At the ML-r2SCAN level, ScCuAgAs2 in P4/nmm shows a bare plasma frequency ω$_{pl}$ of 4.0 eV.

At the ML-r2SCAN, from the Fermi surface level, Pt$_2$InBi$_2$ in P2$_1$/m shows an average plasma frequency ω$_p$ of 4.3 eV.

According to ML-r2SCAN, La$_4$AgGa in P4/mcc has a bare plasma frequency ω$_{pl}$ of 2.6 eV.

At the ML-r2SCAN level, RhBi$_2$ in Pa$\bar{3}$ shows a bare plasma frequency ω$_{pl}$ of 3.6 eV.

At the ML-r2SCAN level, Ca$_2$Sc$_3$Nb$_{20}$ in Pmmm shows a bare plasma frequency ω$_{pl}$ of 3.3 eV.

At the ML-r2SCAN level, Mn2Ir5AlB2 in P4/mbm shows a bare plasma frequency ω$_{pl}$ of 3.0 eV.

According to ML-r2SCAN, YCa$_2$VCu$_2$Al$_3$ in P4/mmm has a bare plasma frequency ω$_{pl}$ of 2.8 eV.

According to ML-r2SCAN, CaSr$_2$Zn$_9$ in R$\bar{3}$m has a bare plasma frequency ω$_{pl}$ of 4.8 eV.

According to ML-r2SCAN, ZnIn6Ga2AgIr in P3m1 has a bare plasma frequency ω$_{pl}$ of 5.4 eV.

According to ML-r2SCAN, Cu2Ge in Pnma has a bare plasma frequency ω$_{pl}$ of 6.5 eV.

According to ML-r2SCAN, Pd$_9$Sn$_2$As in P4/mmm has a bare plasma frequency ω$_{pl}$ of 2.6 eV.

According to ML-r2SCAN, discandium carbide in R$\bar{3}$m has a bare plasma frequency ω$_{pl}$ of 2.5 eV.